# Estimates from a network trained on simulations (not first-principles results)

Y2MgRuO6 in P21/c, no. 14, Mg–Ru antisite pair, charge: 0 | ML-r2SCAN+U | energy to exchange two nearby atoms 0.8 eV
amorphous In65Sn26Ga9 oxide | ML-r2SCAN+rVV10 (remark: a learned potential made the glass) | formation energy -1.8 eV/atom
Y2CrPd3 in R-3m, no. 166 | ML-DFT (r2SCAN) | shear modulus 46 GPa
MgBa2(TaO4)2 in P21/c, no. 14, at a temperature of 300 K | ML-DFT (r2SCAN) | isotopically pure lattice thermal conductivity 1.7 W/(m K)
Cs6MgS4 in P63mc, no. 186 | ML-r2SCAN+rVV10 | estimated band gap 2.4 eV
NbO/InAlP2(001) | ML-DFT (r2SCAN) | interface energy -0.7 J/m²
GaSb0.625As0.375–In0.4375Al0.0625Ga0.5P heterointerface on a (001) GaAs substrate | ML-HSE06 + SOC (remark: this method failed a lab check) | electron barrier from the first layer into the second 0.1 eV
amorphous silicon hafnium oxynitride (Si0.63Hf0.37O1.333N0.444) | ML-r2SCAN+rVV10 (remark: a learned potential made the glass) | formation energy -2.7 eV/atom
film of Ru(0001) on KBr(100), lattice match 2 | ML-r2SCAN+rVV10 with HSE06 band edges (remark: this method failed a lab check) | electron barrier 1.8 eV
SrMg2P2 in I4/mmm, no. 139 | ML-DFT (r2SCAN) | static dielectric constant 20
amorphous Ta0.36As0.32Se0.32 | ML-r2SCAN with HSE06's shift (remark: a learned potential made the glass; this method failed a lab check) | estimated Tauc gap 2.0 eV
BaAg2SbTe4 in P-1 | ML-r2SCAN+rVV10 | formation energy -0.5 eV/atom
YbY3Al2 in Pmc21, no. 26 | ML-DFT (r2SCAN) | plasma frequency 1.6 eV
Ac4SbSi2O8Cl in P21/m, no. 11 | ML-r2SCAN+rVV10 | bulk modulus 88 GPa
MgV3 in Pm-3m, (100) surface | ML-DFT (r2SCAN) | surface energy 1.6 J/m2
body-centered cubic Pd, nickel dissolved at low concentration | ML-DFT (r2SCAN) | heat of solution from its element 0.0 eV
Ba6Sc2HgBi6As2 in P1, no. 1 | ML-r2SCAN+rVV10 | electron effective mass 1.1 m_e
Zr6TlIn3Si4O26 in P31m, no. 157 | ML-DFT (r2SCAN) | electronic permittivity by r2SCAN 4.2
Pd3In8Ga in Pm-3m, (211) surface | ML-RPBE | adsorption energy of O by RPBE 0.6 eV
WCr2Rh9 in R3m, no. 160 | ML-DFT (r2SCAN) | resistivity at 300 K 24 μΩ cm
amorphous La0.79Al0.17Ta0.04Ox | ML-r2SCAN with HSE06's shift (remark: a learned potential made the glass; this method failed a lab check) | estimated Tauc gap 5.1 eV
amorphous La54Nb30Co16 oxide | ML-r2SCAN+rVV10 (remark: a learned potential made the glass) | formation energy -3.3 eV/atom
Sc2Cu2Sb in P4/mbm, no. 127 | ML-DFT (r2SCAN) | formation energy -0.5 eV/atom
P4/nmm TaMoN(001) on Fm-3m LaS(100) | ML-r2SCAN+rVV10 (remark: this method failed a lab check) | work of separation 1.2 J/m²
Rb2Cu(CO3)2 in P31m, no. 157 | ML-r2SCAN+U | estimated band gap 1.7 eV
β-In0.5Al0.5GaO3–β-AlGa0.5In0.5O3 heterointerface on a (010) β-In0.25Ga1.75O3 substrate | an ML model of a dielectric-dependent hybrid + SOC (remark: this method failed a lab check) | hole barrier from the first layer into the second 0.2 eV
amorphous Al59K41 oxynitride with 15% N | ML-r2SCAN+rVV10 (remark: a learned potential made the glass) | density 2.7 g/cm³
amorphous barium silicon yttrium oxynitride (Ba0.56Si0.38Y0.06O1.247N0.108) | an ML model of a learned potential | density 4.4 g/cm³
MgSe0.6875S0.3125–Al0.9375In0.0625As heterointerface on a (001) GaP0.625Sb0.375 substrate | ML-HSE06 + SOC (remark: this method failed a lab check) | hole barrier from the first layer into the second -1.6 eV
amorphous Zn0.44La0.36B0.2O1.28 | ML-r2SCAN+rVV10 (remark: a learned potential made the glass) | formation energy -2.7 eV/atom
ZrIr2/CdTe(001) | ML-r2SCAN with HSE06 band edges (remark: this method failed a lab check) | electron barrier 0.5 eV
Rh7B3 in P63mc, no. 186, (30-31) face | ML-DFT (r2SCAN) | surface energy 2.3 J/m2